Crystal	Space group	Theory	ε2^inter(1 eV)
Zr₅BiIn₄ intermetallic	P4/mmm, tetragonal	ML-r²SCAN	23.9
Ag₅AuIr₄ intermetallic	P4/mmm, tetragonal	ML-r²SCAN	49.9
Y5Au2Si2	Cmce	ML-r²SCAN	31.3
FeNbMn intermetallic	Imma, orthorhombic	ML-r²SCAN	46.6
Mn₃Co₂₄Ir intermetallic	P3̄m1, trigonal	ML-r²SCAN	34.9
TaMo₃ intermetallic	Imma, orthorhombic	ML-r²SCAN	38.5
Sr₂Ca₃Pt₂ intermetallic	C2/m, monoclinic	ML-r²SCAN	32.2
Sc12Al8Ga9Pt	Pmm2	ML-r²SCAN	36.1
CeVBiO	P4/nmm	ML-r²SCAN	11.7
HfTi₂₄N₂₆ (hafnium titanium nitride)	P6₃/mmc, hexagonal	ML-r²SCAN	35.1
Cu₆Zn₅Si (copper zinc silicide)	Cmmm, orthorhombic	ML-r²SCAN	14.5
Ca₂₄Hf₂Mn₄Ge₃ (calcium hafnium manganese germanide)	Fmm2, orthorhombic	ML-r²SCAN	28.9
Nb₈Ag intermetallic	I4/mmm, tetragonal	ML-r²SCAN	61
C₄RuAlN₂	P6̄m2, hexagonal	ML-r²SCAN	3.93
BaMn₄F₁₂ (barium manganese fluoride)	Im3̄m, cubic	ML-r²SCAN+U	1.06
LaAl7SnRu5Pt6	Immm	ML-r²SCAN	29.4